Properties predicted by machine learning for known or invented materials

Formula & Space group & Method & Remark & Predicted direct band gap deformation potential ∂E$_g$,dir/∂ln V [eV] \\
\hline
monoclinic CsAlTeSe & Cc, No. 9 & ML-r2SCAN+rVV10 & - & -0.60 \\
trigonal SrYSnAuO$_6$ & P-3m1, No. 164 & ML-r2SCAN & - & -2.51 \\
rhombohedral SnMnF$_6$ & R3, No. 146 & ML-r2SCAN+U & - & 0.92 \\
monoclinic Zn$_2$CoRuO$_6$ & P2$_1$/c, No. 14 & ML-r2SCAN+U & - & 0.72 \\
tetragonal Rb$_3$TaZnPbS$_6$ & I-42m, No. 121 & ML-r2SCAN+rVV10 & - & 1.55 \\
monoclinic Ga$_2$IrNb$_3$O$_{12}$ & P2$_1$/c, No. 14 & ML-r2SCAN & - & -1.00 \\
Sr2Hf4AgGeF25 & P-1 & ML-r2SCAN & - & 0.10 \\
monoclinic SrCa$_2$ZnF$_8$ & P2/m, No. 10 & ML-r2SCAN & - & -4.01 \\
Ca2MgSbAs & Cmc21 & ML-r2SCAN+rVV10 & - & 1.92 \\
tetragonal Ag$_2$InSbSe$_4$ & I-42m, No. 121 & ML-r2SCAN & - & 1.45 \\
tetragonal V$_2$CrFe$_2$B$_2$MoO$_{16}$ & P-42m, No. 111 & ML-r2SCAN & - & 0.05 \\
Tl2PrCl5 & Pnma & ML-r2SCAN+rVV10 & 4f levels left out & 3.04 \\
tetragonal Cs$_4$TlF$_5$ & I4, No. 79 & ML-r2SCAN & - & 1.75 \\
triclinic Lu$_9$Al$_3$Pd$_2$Br$_{20}$ & P-1, No. 2 & ML-r2SCAN+rVV10 & - & 1.15 \\
orthorhombic LaSBr & Pnma, No. 62 & ML-r2SCAN+rVV10 & - & 1.28 \\
NiS2O7 & P-1 & ML-r2SCAN & - & -1.74 \\
hexagonal Ba$_3$Ca$_3$Sb$_4$As$_2$ & P-62m, No. 189 & ML-r2SCAN+rVV10 & - & -0.07 \\
tetragonal AgBiZn$_2$F$_8$ & I422, No. 97 & ML-r2SCAN & - & 1.10 \\
monoclinic SrZnOS & Cc, No. 9 & ML-r2SCAN & - & -3.87 \\
monoclinic Ag(C$_4$Li$_4$N$_2$)(NO$_2$) & C2/c, No. 15 & ML-r2SCAN+rVV10 & - & 2.62 \\
monoclinic Mg$_2$P$_2$O$_7$ & C2/m, No. 12 & ML-r2SCAN & - & -6.83 \\
K8Rb3NaAl4N8 & Ibam & ML-r2SCAN+rVV10 & - & -4.56 \\
Sr4AlAs2WN7 & P21/m & ML-r2SCAN & - & 0.14 \\
trigonal PbPdTeO$_6$ & P312, No. 149 & ML-r2SCAN & - & 1.65 \\
monoclinic SnGe$_2$Se$_6$ & C2/c, No. 15 & ML-r2SCAN+rVV10 & - & 0.30 \\
FeSnAs4O12 & P-1 & ML-r2SCAN+U & - & 1.10 \\
orthorhombic CsVO(PO$_4$) & P2$_1$2$_1$2$_1$, No. 19 & ML-r2SCAN+U & - & -0.42 \\
orthorhombic Sr$_2$ScGaS$_5$ & Cmc2$_1$, No. 36 & ML-r2SCAN & - & 1.74 \\
orthorhombic Sr$_3$AlS$_4$Cl & Pnma, No. 62 & ML-r2SCAN+rVV10 & - & -0.14 \\
monoclinic InIrBr$_6$ & C2, No. 5 & ML-r2SCAN+rVV10 & - & 0.36 \\
rhombohedral Ba$_2$Zn(LaO$_3$)$_2$ & R-3m, No. 166 & ML-r2SCAN & - & 0.12 \\
tetragonal Ca$_2$CrAsO$_6$ & P4/mmm, No. 123 & ML-r2SCAN+U & - & -3.01 \\